Surrogate-model predictions

α-calcium fluoride, Mn–Ge complex (Mn_{i}–Ge_{Ca}) by estimated HSE06 (remark: shallow levels aren't counted) -> transition level ε(+1/0) measured from the VBM 6.3 eV
sinoite (disilicon dinitride oxide), Li–O complex (Li_{i}–O_{Si}) by ML-predicted HSE06 (remark: shallow levels aren't counted) -> transition level ε(0/-1) measured from the VBM 3 eV
monoclinic hafnium oxide, Zr–Li complex (Zr_{Hf}–Li_{Hf}) by ML-HSE06 (remark: shallow levels aren't counted) -> transition level ε(+1/0) measured from the VBM 0.67 eV
zircon-type ZrSiO4, vacancy–Na complex (V_{Si}–Na_{Zr}) by surrogate HSE06 (remark: shallow levels aren't counted) -> transition level ε(+1/0) measured from the VBM 0.66 eV
wurtzite GaN (P63mc), Cl on N's site next to Te on N's site by estimated HSE06 (remark: shallow levels aren't counted) -> transition level ε(+3/+1) measured from the VBM 2.62 eV
4H-SiC (P63mc), Na on Si's site next to interstitial H by estimated HSE06 (remark: shallow levels aren't counted) -> transition level ε(0/-1) measured from the VBM 1.07 eV
θ-alumina, C–vacancy complex (C_{i}–V_{O}) by estimated HSE06 (remark: shallow levels aren't counted) -> transition level ε(+1/0) measured from the VBM 3.33 eV
h-boron nitride, P–Ge complex (P_{N}–Ge_{B}) by estimated HSE06 (remark: shallow levels aren't counted) -> transition level ε(+1/0) measured from the VBM 3.07 eV
bixbyite indium oxide, Sc–Ca complex (Sc_{In}–Ca_{In}) by ML-HSE06 (remark: shallow levels aren't counted) -> transition level ε(+1/0) measured from the VBM 0.48 eV
α-quartz germanium dioxide, Zr–Ga complex (Zr_{Ge}–Ga_{O}) by ML-predicted HSE06 (remark: shallow levels aren't counted) -> transition level ε(+4/+3) measured from the VBM 0.52 eV
germanium-I, Sn–O complex (Sn_{Ge}–O_{Ge}) by ML-HSE06 (remark: shallow levels aren't counted) -> transition level ε(-1/-2) measured from the VBM 0.72 eV
rhombohedral lanthanum aluminate, Nb–Cu complex (Nb_{Al}–Cu_{Al}) by ML-predicted HSE06 (remark: shallow levels aren't counted) -> transition level ε(-1/-2) measured from the VBM 4.76 eV
HfZrO4 (Pc), La on Zr's site next to Re on Zr's site, an ordered alloy by ML-predicted HSE06 (remark: shallow levels aren't counted) -> transition level ε(+2/+1) measured from the VBM 2.62 eV
zinc-blende boron arsenide, Cu–C complex (Cu_{i}–C_{B}) by surrogate HSE06 (remark: shallow levels aren't counted) -> transition level ε(+1/0) measured from the VBM 0.66 eV
cubic diamond (carbon), interstitial Mn atom adjacent to a substitutional vanadium atom by ML-HSE06 (remark: shallow levels aren't counted) -> transition level ε(0/-1) measured from the VBM 4.93 eV
silicon-I, P–O complex (P_{Si}–O_{Si}) by surrogate HSE06 (remark: shallow levels aren't counted) -> transition level ε(+1/0) measured from the VBM 0.73 eV